Calculated results with some random noise added

approximate HSE06 gives a nearest-neighbor pair of N replacing an O atom and an Al_Zn substitution in crystalline InGaZnO4, with Ga and Zn ordered in rows an association energy for Al_Zn(+1) + N_O(0) → Al_Zn–N_O(+1) of 0.03 eV. approximate HSE06 gives a Ge_Al substitution beside Ga in place of one Al atom in α-Al2O3 a pair binding energy (Ga_Al(0) + Ge_Al(+1) → Ga_Al–Ge_Al(+1)) of 0.42 eV. approximate HSE06 gives an interstitial O atom next to an interstitial O atom in alpha-Ge a binding energy, neutral complex from neutral partners of 0.5 eV. approximate HSE06 gives Ca at a site normally held by Zr in the first coordination shell of Ca substituting for Zr in monoclinic ZrO2 (P21/c) (remark: the host may rearrange around Ca_Zr–Ca_Zr(+1); a lower state of Ca_Zr–Ca_Zr(+1) may be missing; the host may rearrange around Ca_Zr(0)) a complex binding energy, Ca_Zr(0) + Ca_Zr(0) + h⁺ → Ca_Zr–Ca_Zr(+1) of 0.41 eV. approximate HSE06 predicts that a vacancy of La next to a vacancy of O in hexagonal La2O3 (remark: the host may rearrange around v_La–v_O(+1); the host may rearrange around v_La(-1)) has a defect-pair binding energy for v_La(-1) + v_O(+2) → v_La–v_O(+1) of 1.04 eV. approximate HSE06 gives a La_Hf substitution paired with substitutional P on the Si sublattice in HfSiO4 (I41/amd) (remark: La_Hf–P_Si(-4) has rearranged away from the named sites; some electrons of La_Hf–P_Si(-4) may be the host's own; La_Hf–P_Si(-4) may not be converged; some electrons of P_Si(-3) may be the host's own) a binding energy of the complex formed via La_Hf(-1) + P_Si(-3) → La_Hf–P_Si(-4) of -0.66 eV. approximate HSE06 predicts that the nearest-neighbour configuration of the Ag-on-Cd substitution and a vacant Cd site in zinc-blende CdTe (remark: Ag_Cd–v_Cd(-3) is lower with its parts further apart; Ag_Cd–v_Cd can rearrange into a lower defect) has a binding energy evaluated at the conduction band's bottom of -0.26 eV. approximate HSE06 gives the nearest-neighbour configuration of a vacancy on the Ge sublattice and Sb substituting for Ge in rutile GeO2 (P42/mnm) (remark: v_Ge can rearrange into a lower defect) a defect-pair binding energy for Sb_Ge(+1) + v_Ge(-3) → Sb_Ge–v_Ge(-2) of 1.66 eV.